Estimates, from a fitted model

For each compound: ML-estimated formation enthalpy [eV per atom]; ML-estimated melting point [K]
vanadium rhodium sulfide V2Rh3S2: -0.66 1500
intermetallic CeSn: -0.8 1800
Sc6SO12: -3.5 2100
MgNNa: -0.54 1300
intermetallic LaAlCo2: -0.32 1400
tantalum mercury fluoride TaHgF7 (P21/m, monoclinic): -2.7 600
sodium manganese oxide NaMnO: -1.5 1400
PrBi3Br3Cl9: -1.3 640
intermetallic LaAlCo4: -0.25 1500
Ag5(AsO4)Se: -0.61 950
potassium copper gold bromide K3CuAuBr8: -1.1 660
rubidium sodium cerium chloride Rb2NaCeCl6: -2.4 980
LiClO3: -0.78 500
Si4Ag15: 0.05 980
TiB0.0555N1.0545O0.1: -1.8 2700
BaC2O6Zn: -2.1 1200
Os2Sr6ON6: -1.0 1600
zirconium titanium oxide Zr0.6Ti0.4O2: -3.6 2300
intermetallic Mg2In: -0.13 730
rubidium ruthenium bromide Rb2RuBr6: -1.2 760
O3V: -2.1 790
intermetallic NbAl2: -0.40 2000
beryllium iron selenide BeFe2Se4: -0.51 1100
PrSmLuRuO6: -3.1 2200
La3O4: -3.7 2400
aluminum iodide Al2I3: -0.66 580
AgCl2 (P-1): -0.47 540
CaBr2O6: -0.78 730
Ge0.8Si0.2O2: -2.2 1300
FeTeO3: -1.3 1200
nickel germanide Ni3Ge2 (Cmc21, orthorhombic): -0.32 1300
zinc indium oxide ZnIn2O4 (Fd-3m, cubic): -1.9 2100